Properties predicted by machine learning for real and hypothetical materials (not first-principles results):

With ML-r²SCAN, we obtain for PbSnI4 (C2/m) a r²SCAN bandgap excluding SOC of 2.11 eV. With ML-r²SCAN, we obtain for SiF4 (Fdd2) a r²SCAN bandgap excluding SOC of 8.18 eV.